Approximate values from a learned model for real and hypothetical materials.

When a-SnSeS (atomic ratio Sn:Se:S = 13:61:26) is calculated with ML-r2SCAN with HSE06's shift (remark: a learned potential made the glass; this method failed a lab check), the estimated Tauc bandgap Eg is 1.5 eV.
When a-Si–Pb–O (24.2 at.% Si, 13.6 at.% Pb and 62.1 at.% O) is calculated with ML-r2SCAN with HSE06's shift (remark: a learned potential made the glass; this method failed a lab check), the estimated Tauc bandgap Eg is 4.3 eV.
We ran ML-r2SCAN with HSE06's shift on a-Ba–Si–O (20 at.% Ba, 20 at.% Si and 60 at.% O) (remark: a learned potential made the glass; this method failed a lab check) and found that its estimated Tauc bandgap Eg is 5.7 eV.
When a-In–Ge–Si–O (22.2 at.% In, 9.3 at.% Ge, 5.6 at.% Si and 63 at.% O) is calculated with ML-r2SCAN with HSE06's shift (remark: a learned potential made the glass; this method failed a lab check), the estimated Tauc bandgap Eg is 2.9 eV.
We ran ML-r2SCAN with HSE06's shift on a-Nb–Al–Si–O (15.8 at.% Nb, 9.7 at.% Al, 6.8 at.% Si and 67.7 at.% O) (remark: a learned potential made the glass; this method failed a lab check) and found that its estimated Tauc bandgap Eg is 4.4 eV.
When a-La–Si–Hf–O (19 at.% La, 12.8 at.% Si, 4.7 at.% Hf and 63.5 at.% O) is calculated with ML-r2SCAN with HSE06's shift (remark: a learned potential made the glass; this method failed a lab check), the estimated Tauc bandgap Eg is 5.9 eV.
When a-Al–Ca–W–O–N (26 at.% Al, 16.3 at.% Ca, 1.8 at.% W, 47 at.% O and 9 at.% N) is calculated with ML-r2SCAN with HSE06's shift (remark: a learned potential made the glass; this method failed a lab check), the estimated Tauc bandgap Eg is 4.5 eV.
We ran ML-r2SCAN with HSE06's shift on amorphous Hf58Al29Ta13 oxide (remark: a learned potential made the glass; this method failed a lab check) and found that its estimated Tauc bandgap Eg is 5.1 eV.
We ran ML-r2SCAN with HSE06's shift on a-B–Ca–O–N (33.5 at.% B, 10.6 at.% Ca, 45.8 at.% O and 10.1 at.% N) (remark: a learned potential made the glass; this method failed a lab check) and found that its estimated Tauc bandgap Eg is 5.7 eV.
We ran ML-r2SCAN with HSE06's shift on a-In–Sn–W–Zn–O (19.6 at.% In, 6.8 at.% Sn, 6.1 at.% W, 3.2 at.% Zn and 64.3 at.% O) (remark: a learned potential made the glass; this method failed a lab check) and found that its estimated Tauc bandgap Eg is 3.1 eV.
When a-Ta–Al–O–N (26.7 at.% Ta, 8.9 at.% Al, 32.8 at.% O and 31.5 at.% N) is calculated with ML-r2SCAN with HSE06's shift (remark: a learned potential made the glass; this method failed a lab check), the estimated Tauc bandgap Eg is 3.3 eV.
When a-InTeSe (atomic ratio In:Te:Se = 26:51:23) is calculated with ML-r2SCAN with HSE06's shift (remark: a learned potential made the glass; this method failed a lab check), the estimated Tauc bandgap Eg is 0.8 eV.